Estimated by a model fitted to DFT

diamond cubic silicon [Fd-3m], substitutional Ag atom next to a vanadium interstitial
functional: estimated DFT-HSE06
binding energy of the complex (neutral defects, energy cost of separating the pair): 2.04 eV

monoclinic HfO2, In on the Hf sublattice adjacent to the Hf vacancy
functional: estimated HSE06
binding energy (positive if they attract) (In_Hf(-1) + v_Hf(-2) → In_Hf–v_Hf(-3)): 0.08 eV

HfZrO4 [Pc], Mg_Zr-Hf_i pair, an ordered alloy
functional: ML-estimated HSE06
association energy for Mg_Zr(-2) + Hf_i(+2) → Mg_Zr–Hf_i(0): 1.43 eV

4H-SiC, Sc_C-Sc_Si complex
functional: surrogate HSE06
fixed-charge binding energy for Sc_C(-1) + Sc_Si(-1) → Sc_C–Sc_Si(-2): -0.32 eV

alpha-Al2O3 [R-3c], Ca on Al's site next to Se on O's site
functional: ML-predicted HSE06
pair binding energy at total charge +1: 1.77 eV